Machine-learning estimates, not calculations

At the ML-HSE06 level, a pair made of Si replacing Hf and a vanadium interstitial defect in monoclinic HfO₂ in P2₁/c (remark: shallow levels aren't counted) shows a transition level ε(+2/+1) measured down from the CBM of 2.5 eV.